Machine-learning estimates, not calculations

Task: estimate the ML-estimated r2SCAN+rVV10 result for a cubic Mg2Ge(111)/tetragonal SrZnF4(001) stack.
Answer: ideal work of separation 1.07 J/m^2

Q: What does ML-estimated r2SCAN+rVV10 give for Imma Zn2SnO4(001) [spinel (100)] on Fm-3m SnF3(100)?
A: The ideal work of separation is 0.76 J/m^2.

Q: What does ML-estimated r2SCAN+rVV10 give for a cubic Cu3Au(110)/orthorhombic Rb2ZnCl4(010) stack (remark: this method failed a lab check: work of separation)?
A: The ideal work of separation is 0.43 J/m^2.

Q: What does ML-estimated r2SCAN+rVV10 give for a monoclinic TaSb2(10-1)/trigonal Ti6O(10-10) stack?
A: The ideal work of separation is 3.03 J/m^2.

Q: What does ML-estimated r2SCAN+rVV10 give for I-4 InPS4(100) on C2/c CaGa4O7(100)?
A: The ideal work of separation is 1.08 J/m^2.

Q: What does ML-estimated r2SCAN+rVV10 give for P63/mmc AuSn(10-11) on Pm-3m CoGa(110)?
A: The ideal work of separation is 2.18 J/m^2.

Task: estimate the ML-estimated r2SCAN+rVV10 result for P-3m1 MgI2(0001) on P-3m1 CaO2H2(0001).
Answer: ideal work of separation 0.18 J/m^2

Task: estimate the ML-estimated r2SCAN+rVV10 result for a rhombohedral CaSnO3(10-14)/tetragonal SrMoO4(001) stack.
Answer: ideal work of separation 1.1 J/m^2

Q: What does ML-estimated r2SCAN+rVV10 give for an orthorhombic PtSi(011)/hexagonal Hf2S(10-10) stack?
A: The ideal work of separation is 2.6 J/m^2.

Task: estimate the ML-estimated r2SCAN+rVV10 result for a cubic ScB12(110)/cubic YIr2(110) stack.
Answer: ideal work of separation 4.93 J/m^2

Task: estimate the ML-estimated r2SCAN+rVV10 result for a cubic Au(100)/hexagonal WB2(10-12) stack.
Answer: ideal work of separation 3.04 J/m^2

Task: estimate the ML-estimated r2SCAN+rVV10 result for a cubic Ag(110)/cubic Mo3Ga(110) stack.
Answer: ideal work of separation 3.32 J/m^2

Task: estimate the ML-estimated r2SCAN+rVV10 result for a cubic TiW(100) [bcc (100)]/cubic TaC(100) stack.
Answer: ideal work of separation 5.14 J/m^2

Q: What does ML-estimated r2SCAN+rVV10 give for a monoclinic As2Te3(100)/tetragonal LaCuOSe(101) stack?
A: The ideal work of separation is 0.63 J/m^2.

Task: estimate the ML-estimated r2SCAN+rVV10 result for a cubic Pt(110)/cubic KMgF3(110) stack (remark: this method failed a lab check: work of separation).
Answer: ideal work of separation 0.74 J/m^2

Task: estimate the ML-estimated r2SCAN+rVV10 result for Au(001) on MgCO3(10−14) (calcite structure) (remark: this method failed a lab check: a work of adhesion's change between two substrates).
Answer: ideal work of separation 0.45 J/m^2

Q: What does ML-estimated r2SCAN+rVV10 give for Pd(111) bonded to Hf-terminated orthorhombic perovskite-type SrHfO3(010) (remark: this method failed a lab check: a work of adhesion's change between two substrates)?
A: The ideal work of separation is 1.47 J/m^2.

Task: estimate the ML-estimated r2SCAN+rVV10 result for an orthorhombic SrSi6N8(100)/orthorhombic SrCaSi(100) stack.
Answer: ideal work of separation 2.03 J/m^2

Q: What does ML-estimated r2SCAN+rVV10 give for a cubic ThP(100)/cubic MgSe2(100) stack (remark: this method failed a lab check: work of separation)?
A: The ideal work of separation is 1.13 J/m^2.

Q: What does ML-estimated r2SCAN+rVV10 give for a rhombohedral Ni3C(11-23)/trigonal MgBr2(0001) stack (remark: this method failed a lab check: work of separation)?
A: The ideal work of separation is 0.37 J/m^2.

Q: What does ML-estimated r2SCAN+rVV10 give for F-43m InP(111)A on P63mc CdS(0001)B?
A: The ideal work of separation is 1.66 J/m^2.

Task: estimate the ML-estimated r2SCAN+rVV10 result for a cubic RbBr(110)/orthorhombic LaFeO3(100) stack.
Answer: ideal work of separation 0.42 J/m^2

Task: estimate the ML-estimated r2SCAN+rVV10 result for a cubic FeNi3(100)/cubic CdS(110) stack (remark: this method failed a lab check: work of separation).
Answer: ideal work of separation 2.17 J/m^2

Q: What does ML-estimated r2SCAN+rVV10 give for a cubic LiGa(110)/orthorhombic LaYO3(001) stack (remark: this method failed a lab check: work of separation)?
A: The ideal work of separation is 1.51 J/m^2.

Q: What does ML-estimated r2SCAN+rVV10 give for a cubic NdB6(111)/cubic V3Sn(100) stack?
A: The ideal work of separation is 2.82 J/m^2.

Task: estimate the ML-estimated r2SCAN+rVV10 result for a trigonal SiTe2(0001)/hexagonal ZnO(0001)A stack (remark: this method failed a lab check: work of separation).
Answer: ideal work of separation 0.77 J/m^2

Task: estimate the ML-estimated r2SCAN+rVV10 result for an orthorhombic NbB(010)/cubic CdTe(100) stack (remark: this method failed a lab check: work of separation).
Answer: ideal work of separation 2.16 J/m^2

Q: What does ML-estimated r2SCAN+rVV10 give for Im-3m V(110) on P6222 TaGe2(10-11)?
A: The ideal work of separation is 3.94 J/m^2.

Q: What does ML-estimated r2SCAN+rVV10 give for a cubic TiRe(100)/tetragonal CuInS2(110) stack (remark: this method failed a lab check: work of separation)?
A: The ideal work of separation is 2.7 J/m^2.

Task: estimate the ML-estimated r2SCAN+rVV10 result for a rhombohedral MgCO3(10-14)/hexagonal MgTe(10-10) stack.
Answer: ideal work of separation 0.63 J/m^2

Task: estimate the ML-estimated r2SCAN+rVV10 result for Fd-3m HfMo2(100) on I-4 ZnIn2Se4(001) (remark: this method failed a lab check: work of separation).
Answer: ideal work of separation 3.1 J/m^2

Task: estimate the ML-estimated r2SCAN+rVV10 result for a rhombohedral SrSn2As2(0001)/trigonal CaCd2Sb2(0001) stack (remark: this method failed a lab check: work of separation).
Answer: ideal work of separation 0.46 J/m^2